formula & theory & hole barrier from the film into the substrate [eV] \\
\hline
hexagonal GaN (10-10)/rhombohedral Cs2O (10-14) interface & ML-r2SCAN+rVV10 with HSE06 band edges & -0.5 \\